Predictions of a model fitted to DFT:

formula  method  remark  electron barrier from the first layer into the second [eV]
Y0.5Bi0.5Al0.25In0.75O3/Ba0.5Ca0.5Zr0.25Hf0.75O3 heterojunction, strained to SrSnO3 (001)  an ML model of a dielectric-dependent hybrid + spin-orbit coupling  this method failed a lab check  0.51